Estimated by a model fitted to DFT

With ML-estimated r2SCAN+rVV10, we obtain for Cmc21 Gd3GaO6(110) on Ima2 Ca2Al2O5(010) a work of separation of 2.1 J/m². Calculations on P21/c As2S3(010) on Amm2 BaTiO3(100) with ML-estimated r2SCAN+rVV10 yield a work of separation of 0.5 J/m². Calculations on P-3m1 TiSe2(0001) on Pm-3m LaCd(111) with ML-estimated r2SCAN+rVV10 yield a work of separation of 1.8 J/m². Calculations on Fm-3m DyH2(111) on Pm-3m Sc3InN(111) with ML-estimated r2SCAN+rVV10 yield a work of separation of 2.1 J/m². With ML-estimated r2SCAN+rVV10, we obtain for Im-3m W(110) on Pnma TiB(101) a work of separation of 4.9 J/m². Calculations on rhombohedral nickel(II) sulfide (11-20) on cubic niobium monoxide (100) with ML-estimated r2SCAN+rVV10 yield a work of separation of 3 J/m². Calculations on hexagonal BaAg5(10-10) on B1 neodymium monotelluride (100) with ML-estimated r2SCAN+rVV10 yield a work of separation of 1.1 J/m². With ML-estimated r2SCAN+rVV10, we obtain for cubic ZrIr3(110) on Co2Si-type dinickel germanide (100) a work of separation of 4.5 J/m². With ML-estimated r2SCAN+rVV10, we obtain for P63/mmc NiSb(10-10) on P63/mcm Ti5Si3(10-10) a work of separation of 2.8 J/m². With ML-estimated r2SCAN+rVV10, we obtain for cubic ScPt3(111) on orthorhombic lanthanum indate (110) (remark: this method failed a lab check: work of separation) a work of separation of 2.2 J/m². Calculations on tetragonal niobium tetratelluride (110) on rhombohedral Ca2AsI(10-14) with ML-estimated r2SCAN+rVV10 (remark: this method failed a lab check: work of separation) yield a work of separation of 0.5 J/m². Calculations on Fm-3m LaMg3(100) on Fm-3m YSb(100) with ML-estimated r2SCAN+rVV10 yield a work of separation of 1.2 J/m². With ML-estimated r2SCAN+rVV10, we obtain for P-62m TaN(10-10) on P63/mmc Ti(10-10) a work of separation of 5.7 J/m². With ML-estimated r2SCAN+rVV10, we obtain for Cmcm CaAg(001) on Pm-3m ThRh3(100) a work of separation of 3.2 J/m². With ML-estimated r2SCAN+rVV10, we obtain for hexagonal LaGa2(0001) on hexagonal niobium nitride (10-10) a work of separation of 2.9 J/m². With ML-estimated r2SCAN+rVV10, we obtain for F-43m NiMnSb(100) on F-43m AlSb(100) (remark: this method failed a lab check: work of separation) a work of separation of 2.1 J/m². Calculations on vanadium(110)/YLF(112) (scheelite type) with ML-estimated r2SCAN+rVV10 (remark: this method failed a lab check: a work of adhesion's change between two substrates) yield a work of separation of 0.8 J/m². With ML-estimated r2SCAN+rVV10, we obtain for tetragonal dimolybdenum nitride (100) on CrSi2-type niobium digermanide (10-10) a work of separation of 2.9 J/m². With ML-estimated r2SCAN+rVV10, we obtain for body-centered tetragonal protactinium(110) on hexagonal PtSn(10-10) a work of separation of 3.1 J/m². With ML-estimated r2SCAN+rVV10, we obtain for P-6m2 TaN(11-20) on P4/mmm PdHg(101) a work of separation of 2.6 J/m². Calculations on hexagonal dysprosium(10-10) on MgCu2-type YPt2(111) with ML-estimated r2SCAN+rVV10 yield a work of separation of 3.5 J/m². Calculations on P-3m1 SnSe2(0001) on C2/m Lu2Si2O7(010) with ML-estimated r2SCAN+rVV10 yield a work of separation of 0.5 J/m². With ML-estimated r2SCAN+rVV10, we obtain for tetragonal tin(101) on orthorhombic Y3GaO6(110) (remark: this method failed a lab check: work of separation) a work of separation of 0.7 J/m². With ML-estimated r2SCAN+rVV10, we obtain for lanthanum(001)/nickel monosilicide (011) (MnP type) (remark: this method has passed no lab check, and failed one on pairs that react) a work of separation of 3.1 J/m².